crystalline Ir/a-HfSiO₄ interface by ML-r2SCAN (remark: a learned potential made the glass) => unrelaxed W_sep 0.74 J m⁻²
largely disordered NbV/a-HfO₂ interface by ML-r2SCAN (remark: a learned potential made the glass) => unrelaxed W_sep 3.63 J m⁻²
crystalline Zr3WC4 on amorphous HfO2 by ML-r2SCAN (remark: a learned potential made the glass) => unrelaxed W_sep 1.79 J m⁻²
largely disordered LaRe on amorphous HfO2 with 2 O/nm² between them by ML-r2SCAN (remark: a learned potential made the glass) => unrelaxed W_sep 3.56 J m⁻²
MgTi/a-HfSiO₄ interface by ML-r2SCAN (remark: a learned potential made the glass) => unrelaxed W_sep 1.57 J m⁻²
PdTa/a-Al₂O₃ interface by ML-r2SCAN (remark: a learned potential made the glass) => unrelaxed W_sep 1.78 J m⁻²
BeHf/a-HfO₂ interface, interfacial oxygen 4.5 nm⁻² by ML-r2SCAN (remark: a learned potential made the glass) => unrelaxed W_sep 3.62 J m⁻²
crystalline MoTaN₂/a-Al₂O₃ interface by ML-r2SCAN (remark: a learned potential made the glass) => unrelaxed W_sep 1.25 J m⁻²
crystalline NbAlN₂/a-HfSiO₄ interface, interfacial oxygen 2 nm⁻² by ML-r2SCAN (remark: a learned potential made the glass) => unrelaxed W_sep 2.78 J m⁻²
crystalline RuW/a-ZrO₂ interface by ML-r2SCAN (remark: a learned potential made the glass) => unrelaxed W_sep 2.91 J m⁻²
V3Ni on amorphous Al2O3 by ML-r2SCAN (remark: a learned potential made the glass) => unrelaxed W_sep 2.55 J m⁻²
largely disordered PdTi on amorphous ZrO2 by ML-r2SCAN (remark: a learned potential made the glass) => unrelaxed W_sep 4.06 J m⁻²
V₃Bi/a-Al₂O₃ interface by ML-r2SCAN (remark: a learned potential made the glass) => unrelaxed W_sep 0.40 J m⁻²
Sb₃Au/a-SiO₂ interface by ML-r2SCAN (remark: a learned potential made the glass) => unrelaxed W_sep 0.05 J m⁻²
Re₃Ru/a-Al₂O₃ interface, interfacial oxygen 4.5 nm⁻² by ML-r2SCAN (remark: a learned potential made the glass) => unrelaxed W_sep 1.83 J m⁻²
Re3Mn on amorphous HfO2 with 7 O/nm² between them by ML-r2SCAN (remark: a learned potential made the glass) => unrelaxed W_sep 2.58 J m⁻²
crystalline IrW/a-HfO₂ interface by ML-r2SCAN (remark: a learned potential made the glass) => unrelaxed W_sep 2.91 J m⁻²
crystalline NiW/a-Al₂O₃ interface by ML-r2SCAN (remark: a learned potential made the glass) => unrelaxed W_sep 2.51 J m⁻²
RhV/a-Al₂O₃ interface, interfacial oxygen 2 nm⁻² by ML-r2SCAN (remark: a learned potential made the glass) => unrelaxed W_sep 2.39 J m⁻²
CaZr/a-ZrO₂ interface by ML-r2SCAN (remark: a learned potential made the glass) => unrelaxed W_sep 3.50 J m⁻²
NiPd/a-HfSiO₄ interface, interfacial oxygen 7 nm⁻² by ML-r2SCAN (remark: a learned potential made the glass) => unrelaxed W_sep 1.38 J m⁻²
MoMg on amorphous Al2O3 by ML-r2SCAN (remark: a learned potential made the glass) => unrelaxed W_sep 1.66 J m⁻²
crystalline W₃TiN₄/a-HfO₂ interface by ML-r2SCAN (remark: a learned potential made the glass) => unrelaxed W_sep 2.39 J m⁻²
Rh₃Ir/a-ZrO₂ interface, interfacial oxygen 2 nm⁻² by ML-r2SCAN (remark: a learned potential made the glass) => unrelaxed W_sep 2.02 J m⁻²